Estimated by a model fitted to DFT

film of cubic AlP (110) on cubic GaN (110)
functional: ML-r2SCAN+rVV10
work of separation: 2.03 J/m²

film of cubic Ir (111) on tetragonal InPS4 (100)
functional: ML-r2SCAN+rVV10
remark: this method failed a lab check: work of separation
work of separation: 1.78 J/m²

film of cubic Pd3Sn (100) on orthorhombic LaRh (111)
functional: ML-r2SCAN+rVV10
work of separation: 3.07 J/m²

film of CsCl-type TmTl (100) on bcc Cr (111)
functional: ML-r2SCAN+rVV10
work of separation: 3 J/m²

HfN (110)/Ti (0001) interface
functional: ML-r2SCAN+rVV10
remark: this method has passed no lab check, and failed one on pairs that react
work of separation: 4.56 J/m²

HfSiO4 (100)/Ir (001) interface
functional: ML-r2SCAN+rVV10
remark: this method failed a lab check: a work of adhesion's change between two substrates
work of separation: 1.12 J/m²

film of cubic SrTe (100) on tetragonal K2PdCl4 (001)
functional: ML-r2SCAN+rVV10
work of separation: 0.24 J/m²

film of cubic ZnS (110) on perovskite LaRhO3 (100)
functional: ML-r2SCAN+rVV10
work of separation: 1.69 J/m²

film of tetragonal Cr5B3 (112) on orthorhombic ZrPtGe (100)
functional: ML-r2SCAN+rVV10
work of separation: 4.62 J/m²

film of C15 NdMg2 (111) on β-W (111)
functional: ML-r2SCAN+rVV10
work of separation: 3.58 J/m²

film of hexagonal PrBr3 (10-10) on tetragonal Pr2O2Te (103)
functional: ML-r2SCAN+rVV10
work of separation: 0.39 J/m²

film of hexagonal TiSe (10-10) on hcp Os (10-11)
functional: ML-r2SCAN+rVV10
work of separation: 3.47 J/m²

P63/mmc Be(10-11) on P-3m1 PtTe2(0001)
functional: ML-r2SCAN+rVV10
work of separation: 0.85 J/m²

film of fcc Au (110) on orthorhombic LaYO3 (100)
functional: ML-r2SCAN+rVV10
remark: this method failed a lab check: work of separation
work of separation: 1.13 J/m²

film of cubic CsBr (110) on pyrochlore Lu2Sn2O7 (110)
functional: ML-r2SCAN+rVV10
work of separation: 0.48 J/m²

Pnma IrSi(011) on P63mc InN(10-10)
functional: ML-r2SCAN+rVV10
remark: this method failed a lab check: work of separation
work of separation: 3.07 J/m²

film of cubic LaS (100) on hexagonal SrCuAs (10-10)
functional: ML-r2SCAN+rVV10
remark: this method failed a lab check: work of separation
work of separation: 1.12 J/m²

film of tetragonal Ta2B (101) on CrB-type NiB (010)
functional: ML-r2SCAN+rVV10
work of separation: 4.35 J/m²

film of defect chalcopyrite ZnIn2Se4 (001) on hexagonal MoS2 (0001)
functional: ML-r2SCAN+rVV10
work of separation: 0.27 J/m²

film of hexagonal BaAg5 (11-21) on orthorhombic Gd3NbO7 (010)
functional: ML-r2SCAN+rVV10
remark: this method failed a lab check: work of separation
work of separation: 1.15 J/m²

film of rhombohedral Ca2PI (10-14) on half-Heusler ZrCoBi (110)
functional: ML-r2SCAN+rVV10
work of separation: 1 J/m²

film of cubic VH2 (110) on tetragonal CuInSe2 (110)
functional: ML-r2SCAN+rVV10
remark: this method failed a lab check: work of separation
work of separation: 1.35 J/m²

film of β-Ta2N (10-10) on tetragonal Zr2Ni (101)
functional: ML-r2SCAN+rVV10
work of separation: 4.39 J/m²

film of orthorhombic HfSi2 (010) on cubic SrPd2 (100)
functional: ML-r2SCAN+rVV10
work of separation: 3 J/m²

I41/amd Mo2N(100) on C2/c LaNbO4(010)
functional: ML-r2SCAN+rVV10
remark: this method failed a lab check: work of separation
work of separation: 1.05 J/m²

Cmcm NiB(010) on R-3m NaInSe2(10-14)
functional: ML-r2SCAN+rVV10
remark: this method failed a lab check: work of separation
work of separation: 0.74 J/m²

rutile-structured TiO2 (100)/Ir (111) interface
functional: ML-r2SCAN+rVV10
remark: this method failed a lab check: a work of adhesion's change between two substrates
work of separation: 0.98 J/m²

baddeleyite-structured HfO2 (−111)/Li (110) interface
functional: ML-r2SCAN+rVV10
remark: this method failed a lab check: a work of adhesion's change between two substrates
work of separation: 1.27 J/m²

film of hexagonal Tm (0001) on cubic GeTe (100)
functional: ML-r2SCAN+rVV10
remark: this method failed a lab check: work of separation
work of separation: 2.51 J/m²

film of α-W (110) on orthorhombic K2PtS2 (011)
functional: ML-r2SCAN+rVV10
remark: this method failed a lab check: work of separation
work of separation: 0.96 J/m²

film of NaCl-type NdTe (100) on cubic YH2 (111)
functional: ML-r2SCAN+rVV10
work of separation: 0.91 J/m²

film of tetragonal Cu2HgGeS4 (001) on tetragonal KN3 (112)
functional: ML-r2SCAN+rVV10
work of separation: 0.47 J/m²